Surrogate-model predictions

{"formula": "Fm-3m Ag(100) on Pnnm NiSb2(101)", "xc": "surrogate r2SCAN+rVV10", "interfacial work of separation [J m⁻²]": 1.6}
{"formula": "Ir2Si (001)/monoclinic HfO2 (10-1)", "xc": "surrogate r2SCAN+rVV10", "remark": "this method failed a lab check: work of separation", "interfacial work of separation [J m⁻²]": 1.4}
{"formula": "FeNi (001)/RuIn3 (001)", "xc": "surrogate r2SCAN+rVV10", "remark": "this method failed a lab check: work of separation", "interfacial work of separation [J m⁻²]": 2.4}
{"formula": "PrH2 (111)/GdAlO3 (110)", "xc": "surrogate r2SCAN+rVV10", "remark": "this method failed a lab check: work of separation", "interfacial work of separation [J m⁻²]": 1.4}
{"formula": "NbB (001)/TbMg (110)", "xc": "surrogate r2SCAN+rVV10", "interfacial work of separation [J m⁻²]": 2.9}
{"formula": "ScPt (111)/NiB (110)", "xc": "surrogate r2SCAN+rVV10", "interfacial work of separation [J m⁻²]": 3.6}
{"formula": "rock-salt NbN (100)/Ta (100)", "xc": "surrogate r2SCAN+rVV10", "interfacial work of separation [J m⁻²]": 2.9}
{"formula": "monoclinic MoO2 (010)/Hf (10-11)", "xc": "surrogate r2SCAN+rVV10", "interfacial work of separation [J m⁻²]": 3.9}